Surrogate-model predictions

According to surrogate HSE06, a complex of F replacing an O atom and Lu on the Y site in cubic Y2O3 (Ia-3) has a Fermi-level-dependent binding energy at mid-gap of 0.05 eV.
At the estimated HSE06 level, Ag substituting for Ge next to N replacing a Ge atom in germanium shows an energy released by the reaction Ag_Ge(-1) + N_Ge(+1) → Ag_Ge–N_Ge(0) of 1.65 eV.
According to ML-predicted HSE06, the Sr_Si-H_i pair in β-Si3N4 (remark: shallow levels aren't counted) has a ε(+1/0) − E_V of 0.99 eV.
According to ML-HSE06, Sb on the Zr site paired with an extra, interstitial Na atom in zircon, ZrSiO4 has a binding energy in the neutral charge state of 3.02 eV.
At the ML-predicted HSE06 level, Hf on Sn's site next to Zn on Sn's site in rutile SnO2 (P42/mnm) shows a binding energy (positive if they attract) (Hf_Sn(0) + Zn_Sn(-2) → Hf_Sn–Zn_Sn(-2)) of 0.31 eV.
At the estimated HSE06 level, the nearest-neighbour pair of Sn at a site normally held by In and As at a site normally held by In in zinc-blende InP (F-43m) shows a binding energy (positive if they attract) (between neutral defects) of 0.14 eV.
At the ML-HSE06 level, a complex of calcium in place of one gallium atom and yttrium at a gallium site in wurtzite GaN (P63mc) shows a neutral complex dissociation energy of -0.01 eV.
At the ML-HSE06 level, the first-neighbour pair formed by a single Mn atom replacing Hf and O at an interstitial site in polar orthorhombic HfO2 shows a pair binding energy for a Fermi level at mid-gap of 0.24 eV.
According to surrogate HSE06, an extra Cu atom between lattice sites as a nearest neighbour of the H interstitial in β-SiC has a binding energy at E_F = mid-gap of -0.11 eV.
According to ML-estimated HSE06, an extra, interstitial Co atom beside substitutional Te on the As sublattice in zinc-blende GaAs (F-43m) (remark: shallow levels aren't counted) has a +2/0 level below the conduction band minimum of 0.07 eV.
According to ML-HSE06, a single S atom replacing O in the first coordination shell of the Ba-on-Zr substitution in monoclinic ZrO2 (P21/c) has a binding energy of the pair in charge state +4 of 3.3 eV.
According to ML-estimated HSE06, a single P atom replacing Si and one F atom in place of a host O atom on neighbouring sites in HfSiO4 (I41/amd) has a charge-conserving binding energy for F_O(-1) + P_Si(-1) → F_O–P_Si(-2) of 1.15 eV.
At the ML-estimated HSE06 level, interstitial C next to interstitial C in A-type La2O3 shows an equilibrium binding energy at the conduction band's bottom of 0.43 eV.
At the ML-estimated r2SCAN level, Ge on Zn moving with a neighbouring V_Zn [-2] in ZnSe (zinc-blende) shows a migration barrier of 1.59 eV.
According to ML-estimated HSE06, Cd on Ga's site next to interstitial F in InGaZnO4 (P2/m) (an ordered alloy) has a binding energy of the 0 complex of 0.73 eV.
According to ML-predicted r2SCAN, mobile interstitial Ca [+2] in YF3 (Pnma) (orthorhombic) has a migration barrier of 1.6 eV.
At the estimated HSE06 level, Li on Ga's site next to interstitial Cu in zinc-blende GaSb (F-43m) shows a binding energy with pair and constituents neutral of 1.44 eV.
According to estimated HSE06, the As_O-C_O pair in α-quartz SiO2 (P3221) (remark: shallow levels aren't counted) has a (+3/+2) level measured from the valence band maximum of 0.3 eV.
At the estimated DFT (r2SCAN) level, interstitial vanadium diffusion in garnet YAG (Ia-3d, #230) (+5 charge state) shows a migration barrier of 1.49 eV.
At the ML-estimated HSE06 level, interstitial vanadium adjacent to a substitutional sulfur dopant in diamond cubic silicon (remark: shallow levels aren't counted) shows a (+2/+1) thermodynamic transition level above the valence band edge of 0.04 eV.
At the ML-predicted HSE06 level, W on Ge's site next to interstitial Ni in rutile GeO2 (remark: shallow levels aren't counted) shows a thermodynamic charge transition level (+2/+1) from the valence band of 2.57 eV.
At the ML-estimated HSE06 level, Si substituting for Al and substitutional Te on the O site on neighbouring sites in θ-Al2O3 shows a binding energy of the pair in charge state +1 of 0.46 eV.
At the estimated HSE06 level, one Fe atom in an interstitial position immediately neighbouring Sc at a site normally held by Al in rhombohedral LaAlO3 (remark: shallow levels aren't counted) shows a depth of the +3/+2 level below the CBM of 3.91 eV.
According to estimated HSE06, Y on the Ce sublattice and substitutional Be on the Ce site on neighbouring sites in ceria (CeO2) (Fm-3m) (remark: shallow levels aren't counted) has a transition level above valence band (-1/-3) of 1.52 eV.